Estimated by a model fitted to DFT

crystal; symmetry; case; functional; remark; result
β-Ga2O3; -; interstitial Co paired with interstitial F; ML-estimated HSE06; -; binding energy (positive if they attract) (Co_i(+2) + F_i(0) → Co_i–F_i(+2)) 0.34 eV
α-quartz SiO2; -; nearest-neighbour configuration of a single C interstitial and the F-on-O substitution; estimated HSE06; shallow levels aren't counted; +3/+2 thermodynamic level (from VBM) 0.97 eV
zinc-blende GaAs; F-43m; complex of sodium in place of one gallium atom and phosphorus on the gallium site; ML-predicted HSE06; -; equilibrium binding energy at mid-gap 1.38 eV
zinc-blende GaP; -; +2 state of interstitial Hf atoms; surrogate r2SCAN; -; long-range migration barrier 1.55 eV